Rough figures, taken from calculations and perturbed at random.

Evaluating the complex binding energy (energy released on pairing) for (Li<sub>Be</sub>-Vac<sub>Be</sub>)<sup>+2</sup> from Li<sub>Be</sub><sup>+1</sup> + Vac<sub>Be</sub><sup>+1</sup> for the (Li<sub>Be</sub>–Vac<sub>Be</sub>) defect complex in bromellite (beryllium monoxide) (remark: Li_Be–v_Be(+2) can rearrange into a lower defect; the host may rearrange around Li_Be–v_Be(+2); Li_Be–v_Be can rearrange into a lower defect) with approximate HSE06 gives about 0.24 eV.
Applied to P for Si in plane 5 (site 1, with 4 Si as neighbours) at a contact of amorphous Ti0.33Si0.67 on Si, sample 1, approximate HSE06 + spin-orbit coupling gives the energy of segregation from the bulk as -0.41 eV.
Question: For an Ir<sub>4</sub>Si<sub>5</sub> (100) contact to SrTe (100) (remark: this method failed a lab check: a barrier's change between two metals on one substrate), what is the hole Schottky barrier in approximate r2SCAN+rVV10 with HSE06 band edges? Answer: 0.8 eV.
The approximate HSE06 complex binding energy (energy released on pairing) for neutral pair from neutral constituents for the (Se<sub>P</sub>–Vac<sub>P</sub>) defect complex in cubic indium monophosphide (F-43m, No. 216) (remark: the host may rearrange around Se_P–v_P(0)) is 0.91 eV.
Approximate PBE0 trap level E<sub>t</sub> − E<sub>v</sub> (+2/+1) for Ag on Zn's site next to Sn on Zn's site in wurtzite ZnO (P63mc): about 0.8 eV.
We consider Vac<sub>C</sub>-mediated Sn<sub>C</sub> diffusion in diamond-cubic carbon (q=-2) (remark: r2SCAN's barrier changed by -0.90 eV from the smaller supercell to the larger, so it may not be converged in the cell's size), for which the approximate r2SCAN max. E<sub>TS</sub> over solute jumps is about 10.1 eV.
In approximate HSE06, the complex binding energy (energy released on pairing) for neutral pair from neutral constituents associated with the (La<sub>Zr</sub>–Ti<sub>Hf</sub>) defect complex in ordered Hf<sub>0.5</sub>Zr<sub>0.5</sub>O<sub>2</sub> (Pc, No. 7, an ordered alloy) is about 0.40 eV.
For the complex binding energy (energy released on pairing) for (C<sub>O</sub>-Hf<sub>Zr</sub>)<sup>+3</sup> from C<sub>O</sub><sup>+3</sup> + Hf<sub>Zr</sub><sup>0</sup> for the (C<sub>O</sub>–Hf<sub>Zr</sub>) defect complex in monoclinic zirconium(IV) oxide, the approximate HSE06 value is -0.16 eV.
Based on approximate r2SCAN, the bulk-to-interface segregation energy ΔE<sub>seg</sub> (InP bulk reference) for beryllium sitting on aluminum or indium sites where the In<sub>0.5</sub>Al<sub>0.5</sub>As layer meets the underlying InP(001) (1.43×10¹⁴ per cm²) is estimated at about -0.1 eV.
The approximate HSE06 + spin-orbit coupling number for the shift in the Schottky barrier for electrons of the a-Ti<sub>0.50</sub>(Si,Ge)0.50/Si<sub>0.5</sub>Ge<sub>0.5</sub> interface (wide sample 3) with S in a cavity of the amorphous film (site 1, surrounded by 1 Ti, 3 Ge and 3 Si atoms) is 0.0 eV.
For Ba<sub>2</sub>BiSbO<sub>6</sub> (0001) covered by hexagonal MoS<sub>2</sub> (0001), the valence-band edge of MoS<sub>2</sub> above that of Ba<sub>2</sub>BiSbO<sub>6</sub> expected from approximate r2SCAN+rVV10 with HSE06 band edges is about -0.66 eV.
Density functional theory with approximate HSE06 + spin-orbit coupling puts the energy of segregation from the bulk for a-Ti<sub>0.50</sub>(Si,Ge)0.50/Si<sub>0.5</sub>Ge<sub>0.5</sub> contact sample #10 with Si-site S (plane 1, site #1, neighbors 2 × Ti, 2 × Ge, 1 × Si) at about -2.9 eV.
System: antimonene on ZnPS3 (remark: this method failed a lab check: barrier for holes); functional: approximate r2SCAN+rVV10 with HSE06 band edges; valence-band edge of ZnPS<sub>3</sub> above that of antimonene: about -2.05 eV.
